Estimated by a model fitted to DFT

[ML-predicted HSE06] monoclinic Ga2O3, one La atom in place of a host Ga atom as a nearest neighbour of Sn occupying one Ga site: binding energy (Fermi level at the host's own trapped hole's level) = -0.24 eV
[ML-HSE06] monoclinic HfO2 in P21/c, Mg in place of one Hf atom beside substitutional Li on the Hf sublattice: binding energy (positive if they attract) (Li_Hf(-3) + Mg_Hf(-2) → Li_Hf–Mg_Hf(-5)) = -1.08 eV
[ML-r2SCAN] SiC in F-43m, Mn migration by the interstitial mechanism, 3C, charge +3: activation energy for migration = 2.95 eV
[ML-HSE06] monoclinic ZrO2 in P21/c, Re-on-Zr substitution next to the Ta_Zr substitutional defect: reaction energy gain for Re_Zr(+3) + Ta_Zr(+1) → Re_Zr–Ta_Zr(+4) = -0.34 eV
[ML-estimated HSE06] wurtzite GaN, extra Cl atom between lattice sites immediately neighbouring substitutional Li on the Ga site: fixed-charge binding energy for Li_Ga(-2) + Cl_i(+1) → Li_Ga–Cl_i(-1) = 2.43 eV
[surrogate HSE06] alpha-quartz SiO2 in P3221, vacancy of O next to interstitial F (remark: shallow levels aren't counted): energy of the +1/-1 transition above the valence band top = 4.61 eV
[surrogate HSE06] corundum (Al2O3), As_O substitution next to Mo on the Al site: binding energy for As_O(-1) + Mo_Al(-1) → As_O–Mo_Al(-2) = 0.56 eV
[estimated HSE06] silicon, Ga at a site normally held by Si in the first coordination shell of substitutional Ag on the Si site (remark: shallow levels aren't counted): location of ε(+1/0) above the valence band edge = 0.12 eV